# Approximate values from a learned model for materials that may not exist

Q: What does ML-r²SCAN+rVV10 give for La2Zr2O7 (211) in Fd-3m?
A: The specific surface energy is 1.75 J/m².

Q: What does ML-DFT-r2SCAN give for PrNb2Ga in Pnma?
A: The plasma energy ħω_p is 2.45 eV.

Q: What does ML-DFT-r2SCAN give for crystalline Be3ScN4 on amorphous HfO2 (remark: a learned potential made the glass; this method failed a lab check)?
A: The effective work function is 3.81 eV.

Task: estimate the ML-r²SCAN with HSE06 band edges result for B vacancy in BAs in F-43m (remark: further charges may be stable).
Answer: trap level Et − Ev (0/+1) 0.25 eV

Task: estimate the ML-DFT-r2SCAN result for VMn2Rh in P4/mmm.
Answer: plasma energy ħω_p 3.95 eV

Q: What does ML-DFT-r2SCAN give for La2MnPd9 in P4/mmm?
A: The ΔHf is -0.63 eV atom⁻¹.

Q: What does ML-DFT-r2SCAN give for SZnPdF6 in P-31m (remark: without LO-TO splitting)?
A: The maximum zone-center phonon frequency (no LO-TO splitting) is 639 cm⁻¹.

Q: What does ML-DFT-HSE06 give for BaCo4BO7 in P1?
A: The ε_inf is 4.19.

Q: What does ML-DFT-r2SCAN give for ThCo2Si2 in I4/mmm?
A: The K0 is 155 GPa.

Task: estimate the ML-r²SCAN with HSE06's shift result for a-Ta0.13Se0.4S0.47 (remark: a learned potential made the glass; this method failed a lab check).
Answer: predicted Tauc bandgap Eg 1.58 eV

Task: estimate the ML-DFT-r2SCAN result for AlZnW4 in I4/mmm.
Answer: shear elastic modulus 117 GPa

Q: What does ML-r²SCAN+rVV10 give for PtGaBi4 in R-3m?
A: The predicted energy band gap is 0.00 eV.